Estimates, from a fitted model

# ML-estimated energy gap [electron volts]; ML-estimated formation enthalpy [eV/atom]; ML-estimated polycrystalline bulk modulus [gigapascals]
Bi2Te2.85S0.15 is 0.20, -0.17, 35.5
Na3Cr2AgO8 is 1.99, -1.73, 46.4
C0.99B0.01 is 5.06, -0.02, 425
KInTe3O8 is 3.97, -1.43, 33.3
Fe0.9Ge0.1Sb2Te (space group Im-3, No. 204) is 0.27, -0.15, 58
RbAsS2 is 2.41, -0.74, 14.4
MnCa(GeO2)2 is 2.22, -2.05, 68
sodium tantalum telluride (NaTaTe2) is 0.58, -0.70, 50